According to ML-r2SCAN meta-GGA, As4 Cd2 Si1 Sn1 (I-4, tetragonal) has a bulk modulus K of 61 GPa.